A fitted model's guesses for materials that may not exist (not simulated directly):

ML-r2SCAN meta-GGA run on GaIrPdIn (F-43m, cubic) finished: average sound velocity = 1.61 km s⁻¹
ML-r2SCAN meta-GGA run on DyMoNi2 (Pnma, orthorhombic) finished: average sound velocity = 2.57 km s⁻¹